Surrogate-model predictions

SiC (P63mc), diffusing Mo interstitials carrying total charge +2, 4H | ML-HSE06 | migration energy: 3.19 eV
bulk 2H-MoS2, one Si atom in place of a host Mo atom next to the Na-on-Mo substitution | estimated HSE06 | binding energy (positive if they attract) (between neutral defects): 1.31 eV